ML estimates

We ran ML-r2SCAN+rVV10 on non-crystalline BMgSiOx (B:Mg:Si = 61:28:11) (remark: a learned potential made the glass) and found that its formation energy is -2.7 eV/atom.
When the (131) surface plane of strontium oxide (space group #63) (from the bulk band edges) is calculated with ML-HSE06, the ionization energy is 4.2 eV.